# Machine-learning estimates for real and hypothetical materials

Calculations on YMnW2O8 (space group P-1) with ML-r²SCAN+U (remark: without LO-TO splitting) yield a highest zone-center phonon of 873 cm-1.
Calculations on two-layer AcAgP2Se6 with ML-r²SCAN+rVV10 (remark: this method failed a lab check) yield a work of separation of 0.264 J/m².
With ML-r²SCAN, without spin-orbit coupling, over all directions, we obtain for SrGaB2O6H (space group Pna21) an electron effective mass of 0.53 m_e.
With ML-HSE06 hybrid DFT, we obtain for ZnFeC2O6 (space group P-1) an electronic permittivity of 3.15.
Calculations on NbCr2 on SiGe(110) with ML-r²SCAN with HSE06 band edges (remark: this method failed a lab check) yield an electron barrier of 0.59 eV.
With ML-r2SCAN meta-GGA, we obtain for RhLa (space group P2/m) an estimated band gap of 0.00 eV.
Calculations on Ga2GeTe (space group P-4m2) with ML-HSE06 hybrid DFT yield a formation energy of -0.23 eV/atom.
Calculations on C11H11N5O5 (space group P-1) with ML-HSE06 hybrid DFT yield a static dielectric constant of 4.35.
With ML-PBEsol with spin–orbit coupling, we obtain for Ir3AsP (space group I4/mmm) a resistivity at 300 K of 19.0 μΩ cm.
With ML-r2SCAN meta-GGA, we obtain for a (101)-oriented Cu5Se4 surface (space group I-42m) a surface energy of 0.42 J/m2.
With ML-r²SCAN+rVV10, we obtain for non-crystalline Li–Zn–Ca–O (31.2 at.% Li, 22 at.% Zn, 4.6 at.% Ca and 42.2 at.% O) (remark: a learned potential made the glass) a Young's modulus of 77 GPa.
With ML-r²SCAN with HSE06 band edges, we obtain for YAu on top of diamond(001) (remark: this method failed a lab check) an electron barrier of 4.48 eV.